SrCuMn2O5 (P21/m, #11) was studied in ML-r2SCAN+U, where its conduction-band effective mass equals 2.50 m0.

Within ML-DFT (r2SCAN), Ba2B2O5 (barium pyroborate) (Immm, #71) is found to have a conduction-band effective mass of 0.57 m0.